ML-r2SCAN predicts that the (0 1 0) surface plane of orthorhombic Ag3HgPd4 [Amm2, no. 38] has a mean tensile surface stress (τ_11 + τ_22)/2 of 1.6 N/m.